Neural-network predictions for known or invented materials (not first-principles results)

formula  symmetry  theory  long-wavelength limit of the optical refractive index n_∞
Ba₂Mn₇F₁₈ (barium manganese fluoride)  P1̄  ML-r2SCAN shifted to the HSE06 gap  1.536
SnF₃ (tin fluoride)  Fm3̄m  ML-r2SCAN shifted to the HSE06 gap  1.567
BaReO4  I41/a  ML-r2SCAN shifted to the HSE06 gap  1.95
SrCeClF₄  C2/m  ML-r2SCAN shifted to the HSE06 gap  1.575
Sr3BiAs  Pmmn  ML-r2SCAN+rVV10 shifted to the HSE06 gap  2.99
LiTl₂USe₄ (lithium thallium uranium selenide)  P2/m  ML-r2SCAN+rVV10 shifted to the HSE06 gap  2.90
La₂FePdO₆ (lanthanum iron palladium oxide)  C2/m  ML-r2SCAN+U shifted to the HSE06 gap  2.60
SrGa₂Te₂S₂  Cccm  ML-r2SCAN+rVV10 shifted to the HSE06 gap  2.54
Rb₂Pd₄Y₆O₁₇ (rubidium palladium yttrium oxide)  Pbam  ML-r2SCAN shifted to the HSE06 gap  2.26
TlPd₃O₄ (thallium palladium oxide)  Fm3̄m  ML-r2SCAN shifted to the HSE06 gap + spin-orbit coupling  2.99
YTlB₂Br₆  R3  ML-r2SCAN+rVV10 shifted to the HSE06 gap  1.94
ScAgCr₂O₈ (scandium silver chromium oxide)  C2/m  ML-r2SCAN shifted to the HSE06 gap  2.23
MgYF₅ (magnesium yttrium fluoride)  P6₃22  ML-r2SCAN shifted to the HSE06 gap  1.445
CsSr3Mn4P5  C2/m  ML-r2SCAN shifted to the HSE06 gap  2.94
Sr₃PdSbO₆  C2/c  ML-r2SCAN shifted to the HSE06 gap  2.04
Ba₃CdSb₃ (barium cadmium antimonide)  P6₃/m  ML-r2SCAN+rVV10 shifted to the HSE06 gap  3.35
KLuSi₂O₆  C2/c  ML-r2SCAN shifted to the HSE06 gap  1.65
H23C27SN3Cl2O7  P-1  ML-r2SCAN+rVV10 shifted to the HSE06 gap  1.83
Y₈PtAu₃F₂₄ (yttrium platinum gold fluoride)  Pm3̄m  ML-r2SCAN+U shifted to the HSE06 gap  1.78
Al₂Te₃ (aluminum telluride)  P2₁/c  ML-r2SCAN+rVV10 shifted to the HSE06 gap  2.60
PuPdSb (plutonium palladium antimonide)  F4̄3m  ML-r2SCAN shifted to the HSE06 gap  4.26
Cs₂CeAs₂S₇  C2  ML-r2SCAN+rVV10 shifted to the HSE06 gap  2.09
Tl₃SiBi₃Sb₇Se₁₉  P2₁/c  ML-r2SCAN+rVV10 shifted to the HSE06 gap  3.66
Ba₂LuPaO₆ (barium lutetium protactinium oxide)  Fm3̄m  ML-r2SCAN shifted to the HSE06 gap  1.93